# Estimates from a network trained on simulations for materials that may not exist (not first-principles results)

* TaON(111) [P2_1/c]/ZrO2(111) [P2_1/c] interface, lattice match 2: ML-r²SCAN+rVV10 with HSE06 band edges valence-band edge of TaON above that of ZrO2 1.11 eV
* ZnMg3GdLi18CsTe15 in No. 156: ML-r²SCAN and r²SCAN+rVV10 static dielectric constant κ 9.5
* Pd3In2Te2 in R-3m, (0001) surface: ML-RPBE *COOH adsorption energy ΔE from RPBE 0.25 eV
* TlH2F3 in C2/c: ML-HSE06 hybrid DFT predicted E_gap 5.99 eV
* B in Ir at 750 K: ML-r2SCAN meta-GGA free energy of solute segregation to grain boundaries -1.62 eV
* Ta3Gd12PO28 in No. 12, (110) surface, from the bulk band edges: ML-HSE06 hybrid DFT VBM depth below vacuum 5.84 eV
* PtTe/InGaP2(001): ML-r2SCAN meta-GGA specific interfacial energy 0.47 J/m2
* Co2TaC in No. 190, (0001) surface: ML-r2SCAN meta-GGA WF 4.91 eV
* C(0001) [P6_3/mmc]/Cu2GeSe3(010) [Cc] interface: ML-r²SCAN+rVV10 (remark: this method failed a lab check) work of separation per unit area 0.24 J/m2
* Na2W(SeO4)2·2H2O in No. 2, at 300 K: ML-r2SCAN meta-GGA lattice thermal conductivity without isotope scattering 1.31 W m-1 K-1
* HfEr2S5 in No. 62, interstitial Li (Li_i), in the growth that favours it most: ML-r²SCAN with HSE06 band edges (remark: further charges may be stable) defect formation energy E^f for a mid-gap Fermi level 0.28 eV
* elemental silver (Ag) in No. 194, Al at infinite dilution: ML-r2SCAN meta-GGA dissolution energy from the elemental solute -0.16 eV